Values estimated by a neural network for known or invented materials (not calculations)

## Ibam SiSe2(010) on Pnma La2TiO5(001)
ML-r²SCAN+rVV10 with HSE06 band edges results
valence band lineup (SiSe2 measured from La2TiO5): -0.2 eV

## hexagonal Nb4 Se8 V1 [P6_3/mmc]
ML-r2SCAN results
bulk modulus B: 72 GPa

## CrMn2Ir [I-4m2]
ML-r2SCAN results
G-modulus: 86 GPa

## Pm-3m MgAu(110) on P-3m1 MgI2(0001)
ML-r²SCAN+rVV10 with HSE06 band edges results
remark: this method failed a lab check
Schottky barrier to the conduction band: 1.1 eV

## In0.5625Al0.0625Ga0.375As/AlAs0.375Sb0.625 on InP(001)
ML-HSE06+SOC results
remark: this method failed a lab check
valence band lineup (In0.5625Al0.0625Ga0.375As measured from AlAs0.375Sb0.625): -0.2 eV

## orthorhombic Cu1 Ge1 Tb2 [Cmmm]
ML-r2SCAN results
heat of formation: -0.6 eV per atom

## triclinic B1 Cs3 Ga2 S4 Te2 [P-1], vacancy on the tellurium sublattice, defect formation energy minimized over growth conditions
ML-r²SCAN with HSE06 band edges results
remark: further charges may be stable
E_form (EF at midgap): 1.6 eV

## tetragonal P3 Rb1 Zn4 [P4/mmm], (001) facet
ML-r2SCAN results
ionization energy: 1.5 eV

## single-layer Bi2Se3/CoSi2(111) interface
ML-r²SCAN+rVV10 with HSE06 band edges results
remark: this method failed a lab check
Schottky barrier to the conduction band: -0.6 eV

## amorphous S21Sn11Se68
ML-r²SCAN+rVV10 results
remark: a learned potential made the glass
gravimetric density: 4.0 g/cm³

## TcN [P63/mmc], (10-10) surface
ML-r2SCAN results
E_surf: 2.0 J/m^2

## a-Ge–Sb–Se (35 at.% Ge, 6 at.% Sb and 59 at.% Se)
ML-HSE06 results
remark: a learned potential made the glass
estimated band gap excluding tail states: 2.0 eV

## monoclinic S2 Sb1 [P2_1/c]
ML-r2SCAN results
valence-band hole effective mass: 0.7 mₑ

## TlOF [P-1], (001) surface, from the bulk band edges
ML-r2SCAN results
ionization energy: 7.8 eV

## amorphous indium gallium tin zinc oxide (Ga/(In+Ga+Sn+Zn) = 0.25, Sn/(In+Ga+Sn+Zn) = 0.17, Zn/(In+Ga+Sn+Zn) = 0.11)
ML-r2SCAN results
remark: a learned potential made the glass
static relative permittivity: 15

## amorphous hafnium aluminum zirconium oxide (Al/(Hf+Al+Zr) = 0.29, Zr/(Hf+Al+Zr) = 0.06)
ML-r²SCAN+rVV10 results
remark: a learned potential made the glass
elastic modulus: 154 GPa